Machine-learning estimates, not calculations

## GaAs (gallium arsenide), Ge–Be complex (Ge_{Ga}–Be_{Ga})
ML-predicted HSE06 results
pair binding energy for neutral defects (positive if bound): 1.62 eV

## α-aluminum oxide, Y–Sn complex (Y_{Al}–Sn_{Al})
estimated HSE06 results
pair binding energy for neutral defects (positive if bound): 0.13 eV

## ferroelectric orthorhombic hafnia, Y–Na complex (Y_{Hf}–Na_{Hf})
surrogate HSE06 results
pair binding energy for neutral defects (positive if bound): 0.77 eV

## quartz (silica) in P3_221, S–Nb complex (S_{O}–Nb_{Si})
ML-estimated HSE06 results
pair binding energy for Fermi energy at the valence band edge (positive if bound): -0.16 eV